{"compound": "glassy (B2O3)0.58(La2O3)0.42", "method": "ML-r²SCAN+rVV10", "remark": "a learned potential made the glass", "formation energy E_f [eV/atom]": -3.17}
{"compound": "KAgGaF5", "space_group": "C2/c", "method": "ML-r2SCAN", "hole effective mass [mₑ]": 13.2}
{"compound": "PtAg2F6", "space_group": "P21/c, no. 14", "method": "ML-r2SCAN", "low-frequency dielectric constant": 5.72}
{"compound": "CuRu/a-HfSiO4 stack, interfacial oxygen 4.5 nm⁻²", "method": "ML-r2SCAN", "remark": "a learned potential made the glass", "rigid work of separation [J m-2]": 1.45}
{"compound": "Al5Ge3N", "space_group": "P63/mmc", "method": "ML-GW (G₀W₀@r²SCAN)", "estimated E_gap [eV]": 0.52}
{"compound": "LuSr2F7", "space_group": "P21/c, no. 14", "system": "(112) surface plane", "method": "ML-r2SCAN", "surface energy [J m-2]": 0.58}
{"compound": "Ga2TeSe2", "space_group": "I41md", "method": "ML-r²SCAN+rVV10", "isotopically pure average lattice thermal conductivity at 300 K (r2SCAN, BTE) [W/(m K)]": 3.18}
{"compound": "I4/mmm HfH2(112) on I-42d CuAlS2(101)", "method": "ML-r²SCAN+rVV10 with HSE06 band edges", "remark": "this method failed a lab check", "Φ_Bn [eV]": 1.35}
{"compound": "Tm(0001) (P63/mmc)/K2Pt(111) (Fm-3m) stack", "method": "ML-r²SCAN+rVV10 with HSE06 band edges", "remark": "this method failed a lab check; 4f levels left out", "Φ_Bn [eV]": 0.02}
{"compound": "P213 CoSi(100) on I-42d ZnGeP2(110)", "method": "ML-r²SCAN+rVV10 with HSE06 band edges", "remark": "this method failed a lab check", "Φ_Bn [eV]": 1.18}
{"compound": "tetragonal NbGdO4", "system": "(112) surface plane, from the bulk band edges", "method": "ML-HSE06", "E_vac − E_VBM [eV]": 8.40}
{"compound": "FrV(SO4)2", "space_group": "P-3", "method": "ML-r²SCAN+U", "remark": "without LO-TO splitting", "highest-frequency Γ mode without LO–TO splitting [cm-1]": 1250}
{"compound": "Sc5Bi4Se", "space_group": "C2/m", "system": "(203) surface", "method": "ML-r2SCAN", "surface energy [J m-2]": 0.48}
{"compound": "RuVAs", "space_group": "F-43m, no. 216", "system": "substitutional N impurity at the As site (N_As)", "method": "ML-r²SCAN with HSE06 band edges", "remark": "further charges may be stable", "(0/+) defect level above the top of the valence band [eV]": 0.34}
{"compound": "Cu", "system": "dilute-limit Mg incorporation", "method": "ML-r2SCAN", "solution energy E_sol (elemental solute reference) [eV]": 0.07}
{"compound": "InGeS", "space_group": "Pbcm", "method": "ML-r²SCAN+D4", "ΔH_f [eV/atom]": -0.43}
{"compound": "CeOs2Ge2", "space_group": "I4/mmm", "system": "(001) surface", "method": "ML-PBEsol", "work function Φ [eV]": 2.52}
{"compound": "SmBiO3", "space_group": "R3m, no. 160", "method": "ML-r2SCAN", "low-frequency dielectric constant": 12.6}
{"compound": "Mn3Mg3Y6Ce4Si4O32", "space_group": "R-3, no. 148", "method": "ML-HSE06", "estimated E_gap [eV]": 1.70}
{"compound": "YbIrIn", "space_group": "Pnma", "method": "ML-r2SCAN", "unscreened plasma frequency [eV]": 2.99}
{"compound": "Si(110) with a Lu5Si3 overlayer, with segregated Al", "method": "ML-r²SCAN with HSE06 band edges", "remark": "this method failed a lab check", "Φ_Bn [eV]": 0.37}
{"compound": "HfRbF5", "space_group": "Cmce, no. 64", "system": "substitutional Zr impurity at the Hf site (ZrHf)", "method": "ML-HSE06", "remark": "further charges may be stable", "(-/0) defect level above the top of the valence band [eV]": 8.38}
{"compound": "Ti2GeO2", "space_group": "I4/mmm", "system": "Ge and Ti on each other's sites, charge: 0", "method": "ML-r2SCAN", "close anti-site pair energy [eV]": 4.40}
{"compound": "amorphous Zn41Ga34Si25 oxide", "method": "ML-r²SCAN+rVV10", "remark": "a learned potential made the glass", "ρ [g/cm3]": 4.41}